Surrogate-model predictions

crystal  functional  remark  work of separation [J/m²]
hexagonal Tb(10-10)/A15 Nb3Au(100) interface  ML-r2SCAN+rVV10  -  3.28
hexagonal Ta4AlC3(0001)/monoclinic BiS2(110) interface  ML-r2SCAN+rVV10  this method failed a lab check: work of separation  3.39
orthorhombic FeSe2(010)/trigonal CaMg2Sb2(10-11) interface  ML-r2SCAN+rVV10  -  0.51
Cmcm BaPd(010) on Fm-3m Ac(100)  ML-r2SCAN+rVV10  -  0.9
orthorhombic Bi2SiO5(110)/orthorhombic YF3(010) interface  ML-r2SCAN+rVV10  -  0.28
tetragonal ZrH2(101)/anti-ThCr2Si2-type La2BiO2(103) interface  ML-r2SCAN+rVV10  -  1.15
tetragonal CuAl2(110)/hexagonal YCu5(10-10) interface  ML-r2SCAN+rVV10  -  2.82
In(101) on top of W2B(101)  ML-r2SCAN+rVV10  this method has passed no lab check, and failed one on pairs that react  2.84
P-3m1 HfTe2(0001) on R-3c Al2O3(01-12)  ML-r2SCAN+rVV10  this method failed a lab check: work of separation  0.4
P63/mcm Y5Ge3(0001) on P63/mmc MoS2(0001)  ML-r2SCAN+rVV10  this method failed a lab check: work of separation  1.4
Ag(001) on Ga2O3(010) (β-gallia structure)  ML-r2SCAN+rVV10  this method failed a lab check: a work of adhesion's change between two substrates  1.33
L12 VIr3(100)/fcc Pt(111) interface  ML-r2SCAN+rVV10  -  5.72